{"formula": "P42/mnm MoO2(100) on I4/m Nb5Te4(110), fit 3", "xc": "ML-r²SCAN+rVV10", "work function difference (film minus the substrate) [eV]": 2.21}
{"formula": "fcc Pt(110) grown on monoclinic CuAl(001)", "xc": "ML-r²SCAN+rVV10", "work function difference (film minus the substrate) [eV]": 1.30}